ML-r2SCAN+rVV10 predicts that ML GaS on an AuIn₂ (111) electrode has a unrelaxed work of separation of 0.3 J/m².
ML-r2SCAN+rVV10 gives ML GeS on a 1T-TaSe₂ electrode a unrelaxed work of separation of 0.3 J/m².
ML-r2SCAN+rVV10 predicts that ML BiOCl on a 1T-TaSe₂ electrode has a unrelaxed work of separation of 0.2 J/m².
ML-r2SCAN+rVV10 gives ML MoSi₂N₄ on a Td-MoTe₂ electrode a unrelaxed work of separation of 0.3 J/m².
ML-r2SCAN+rVV10 gives monolayer SnSe on PdTe2 a unrelaxed work of separation of 0.4 J/m².
ML-r2SCAN+rVV10 predicts that ML WSSe (S side down) on an Au (110) electrode has a unrelaxed work of separation of 0.8 J/m².
ML-r2SCAN+rVV10 predicts that ML BiOBr on a Nb₂CS₂ electrode has a unrelaxed work of separation of 0.2 J/m².
ML-r2SCAN+rVV10 gives ML BiOI on a VTe₂ electrode a unrelaxed work of separation of 0.2 J/m².
ML-r2SCAN+rVV10 gives monolayer MoSe2 on NiAl(110) a unrelaxed work of separation of 0.7 J/m².
ML-r2SCAN+rVV10 predicts that ML SnS on a TiTe₂ electrode has a unrelaxed work of separation of 0.3 J/m².
ML-r2SCAN+rVV10 gives ML ZrS₃ on a VN (100) electrode a unrelaxed work of separation of 0.7 J/m².
ML-r2SCAN+rVV10 gives ML Bi₂Se₃ on a Ti₂CCl₂ electrode a unrelaxed work of separation of 0.2 J/m².
ML-r2SCAN+rVV10 gives ML SnS on a CoSi₂ (110) electrode a unrelaxed work of separation of 1.5 J/m².
ML-r2SCAN+rVV10 predicts that ML WSSe (S side down) on a Nb₂CS₂ electrode has a unrelaxed work of separation of 0.3 J/m².
ML-r2SCAN+rVV10 predicts that ML WSe₂ on a Pt (111) electrode has a unrelaxed work of separation of 0.9 J/m².
ML-r2SCAN+rVV10 gives ML α-In₂Se₃ (octahedral In down) on a Cu (100) electrode a unrelaxed work of separation of 1.6 J/m².